These calculated values have been blurred a little, so none is exact

Compound; Space group; Case; Functional; Remark; Result
wurtzite GaN; -; As on N's site next to Be on Ga's site; approximate HSE06; As_N–Be_Ga can rearrange into a lower defect; pair binding energy at total charge -1 0.92 eV
rock-salt MgO; -; Sc substituting for Mg next to Sc replacing a Mg atom; approximate HSE06; -; transition level for +2/+1 relative to the VBM 5.13 eV
HfZrO4; Pc; Al_Hf-Sr_Hf complex, an ordered alloy; approximate HSE06; the host may rearrange around Al_Hf–Sr_Hf(0); binding energy of the neutral pair 1.56 eV
monoclinic HfO2; P21/c; Al_Hf-Cu_i pair; approximate HSE06; -; pair binding energy for a Fermi level at the conduction band's bottom 0.19 eV
hexagonal La2O3; P-3m1; V_O-V_O complex; approximate HSE06; -; -3/-4 ionization level above the VBM 4.9 eV
zinc-blende AlAs; -; C_As substitutional defect adjacent to C on the As sublattice; approximate HSE06; -; binding energy when E_F lies at mid-gap -0.67 eV
cuprite Cu2O; -; nearest-neighbor pair of a missing oxygen atom and substitutional chlorine on the oxygen sublattice; approximate HSE06; -; binding energy (positive if they attract) (Cl_O(+1) + v_O(0) → Cl_O–v_O(+1)) 0.72 eV
monoclinic ZrO2; P21/c; F_O-N_O pair; approximate HSE06; -; transition level above valence band (+3/0) 1.7 eV
zinc-blende GaAs; F-43m; In_Ga-Mg_Ga pair; approximate HSE06; -; complex binding energy with E_F at the conduction band's bottom 0.16 eV
α-Al2O3; -; complex of Hf substituting for Al and Hf substituting for Al; approximate HSE06; -; energy of the +1/0 transition above the valence band top 6.13 eV
zircon-type HfSiO4; -; F at a site normally held by O paired with an empty Hf lattice site at nearest-neighbour distance; approximate HSE06; "F_O–v_Hf(-5) has rearranged away from the named sites; the host may rearrange around F_O–v_Hf(-5); F_O–v_Hf(-5) may not be converged"; -3/-5 thermodynamic level (from VBM) 7.14 eV
C; Fd-3m; As interstitial in charge state -1, diamond-cubic; approximate r2SCAN; "The program warned of excitonic_instability at the lowest form or on the highest hop, so an electronic state may not be the lowest; At the highest saddle the closed shell isn't the lowest electronic state; If the spin changes on the way, to 2 unpaired electrons, the barrier in r2SCAN could be as low as 7.31 eV; If the spin changes on the way, to 2 unpaired electrons, the barrier in HSE06 could be as low as 7.57 eV"; migration energy (in all three dimensions) 8.08 eV
4H-SiC; -; As substituting for Si paired with a vacancy left by a missing C atom at nearest-neighbour distance; approximate HSE06; -; +2/+1 thermodynamic level (from VBM) 0.76 eV
zinc-blende CdTe; -; P on Te's site next to interstitial H; approximate HSE06; -; binding energy, neutral complex from neutral partners 2.38 eV
wurtzite ZnO; P63mc; nearest-neighbor pair of a sodium atom occupying a zinc site and chlorine in place of one oxygen atom; approximate HSE06; a level of Na_Zn may be missing; fixed-charge binding energy for Cl_O(+1) + Na_Zn(-1) → Cl_O–Na_Zn(0) 0.65 eV
monoclinic Ga2O3; -; Mg on the Ga site; approximate HSE06; -; position of the +1/0 level above the VBM 0.01 eV
CuAu-type InGaAs2; -; 1NN complex of the Si-on-Ga substitution with S at a site normally held by As, an ordered alloy; approximate HSE06; -; pair binding energy (S_As(+1) + Si_Ga(+1) → S_As–Si_Ga(+2)) -0.88 eV
α-quartz SiO2; -; C_Si-V_Si complex; approximate HSE06; "C_Si–v_Si(0) may not be converged; C_Si–v_Si can rearrange into a lower defect"; binding energy (positive if they attract) (Fermi level at mid-gap) 0.48 eV
Ge; Fd-3m; interstitial C diffusion, diamond-cubic, charge 0, unpaired electrons: 2; approximate r2SCAN; -; energy barrier for diffusion (excluding formation) (in all three dimensions) 0.91 eV
wurtzite BeO; P63mc; empty Be lattice site paired with the O vacancy at nearest-neighbour distance; approximate HSE06; -; pair binding energy (v_Be(-2) + v_O(0) → v_Be–v_O(-2)) 0.38 eV
rutile SnO2; -; interstitial B atoms in the +3 charge state; approximate HSE06; -; migration barrier (along [0 0 1]) 0.54 eV
ZnSe; F-43m; Ca migration by the interstitial mechanism, zinc-blende, charge +2; approximate HSE06; -; migration barrier (in all three dimensions) 0.92 eV
α-quartz GeO2; P3121; S on O's site; approximate HSE06; -; ε(+1/0) measured down from the conduction band edge 4.22 eV
bulk hexagonal BN; -; mobile interstitial S carrying total charge 0; approximate r2SCAN; -; migration enthalpy (within the (0 0 1) plane) 0.23 eV